crystal & symmetry & method & electronic permittivity \\
\hline
WMo2Se4S2 & P3m1 & ML-HSE06 & 11.3 \\
BaCu3O4 & Cmmm & ML-HSE06 & 4.44 \\